# ML estimates

## AlN(10-10) (P63mc) covered by Ag3Sn(001) (Pmmn), fit 2
ML-r2SCAN+rVV10 with HSE06 band edges results
remark: this method failed a lab check
electron Schottky barrier: 3.0 eV

## I4/m Nb5Te4(100) on I4/mmm Dy2O2Te(101)
ML-r2SCAN+rVV10 with HSE06 band edges results
remark: this method failed a lab check; 4f levels left out
electron Schottky barrier: 1.4 eV

## InPO4(010) (Cmcm) covered by PdSb2(100) (Pa-3)
ML-r2SCAN+rVV10 with HSE06 band edges results
remark: this method failed a lab check
electron Schottky barrier: 1.6 eV

## I41/amd Sn(110) on Fm-3m CaO(100)
ML-r2SCAN+rVV10 with HSE06 band edges results
remark: this method failed a lab check
electron Schottky barrier: 2.6 eV

## Fm-3m Rh(111) on Ibam Ba2ZnAs2(110)
ML-r2SCAN+rVV10 with HSE06 band edges results
remark: this method failed a lab check
electron Schottky barrier: 0.5 eV

## TeO3(11-20) (R-3c) covered by Co2FeAl(110) (Fm-3m), fit 2
ML-r2SCAN+rVV10 with HSE06 band edges results
remark: this method failed a lab check
electron Schottky barrier: -0.3 eV

## Ga3PO7(11-20) (R3m) covered by LaSn3(100) (Pm-3m)
ML-r2SCAN+rVV10 with HSE06 band edges results
remark: this method failed a lab check
electron Schottky barrier: 1.3 eV

## HfO2(210) (Pca21) covered by CoB(210) (Pnma)
ML-r2SCAN+rVV10 with HSE06 band edges results
remark: this method failed a lab check
electron Schottky barrier: 2.5 eV

## P4/mmm TiAl(101) on F-43m CuI(110)
ML-r2SCAN+rVV10 with HSE06 band edges results
remark: this method failed a lab check
electron Schottky barrier: 1.3 eV

## PbTiO3(110) (Pm-3m) covered by PtCoO2(01-12) (R-3m), fit 4
ML-r2SCAN+rVV10 with HSE06 band edges results
remark: this method failed a lab check
electron Schottky barrier: 0.5 eV

## Bi2In4S9(100) (P21/m) covered by NbSi2(10-10) (P6222)
ML-r2SCAN+rVV10 with HSE06 band edges results
remark: this method failed a lab check
electron Schottky barrier: 0.2 eV

## CaMg2As2(0001) (P-3m1) covered by Sc2C(01-11) (P-3m1)
ML-r2SCAN+rVV10 with HSE06 band edges results
remark: this method failed a lab check
electron Schottky barrier: 0.5 eV

## MgF2(100) (P42/mnm) covered by TiO(20-1) (C2/m)
ML-r2SCAN+rVV10 with HSE06 band edges results
remark: this method failed a lab check
electron Schottky barrier: 1.7 eV

## CaIn2P2(0001) (P63/mmc) covered by Nb3Si2(110) (P4/mbm)
ML-r2SCAN+rVV10 with HSE06 band edges results
remark: this method failed a lab check
electron Schottky barrier: 1.1 eV

## P42/n Nb3Si(110) on Fm-3m LiCl(100)
ML-r2SCAN+rVV10 with HSE06 band edges results
remark: this method failed a lab check
electron Schottky barrier: 2.9 eV

## Fm-3m TiC(100) on I41/a SrMoO4(101)
ML-r2SCAN+rVV10 with HSE06 band edges results
remark: this method failed a lab check
electron Schottky barrier: 1.4 eV